Crystal  Method  Remark  Result
KTaO3/NaSbO3 heterojunction (substrate: Sr0.5Ca0.5Zr0.25Ti0.75O3(001))  an ML model of a dielectric-dependent hybrid+SOC  this method failed a lab check  ΔEv (KTaO3 relative to NaSbO3) 0.55 eV
Pd3B on a ZnS(001) substrate  ML-r2SCAN with HSE06 band edges  this method failed a lab check  barrier height ΦBn 1.49 eV
RuP2(001) (Pnnm) deposited on BN(100) (F-43m)  ML-r2SCAN+rVV10 with HSE06 band edges  -  ΔEv (RuP2 relative to BN) 1.80 eV
a-SiO2/a-HfO2 interface with Ba–C oxide interlayer (cation ratio 75:25)  ML-DFT-r2SCAN  a learned potential made the glass; this method failed a lab check; the HfO2 is largely crystalline  threshold voltage shift -1.288 V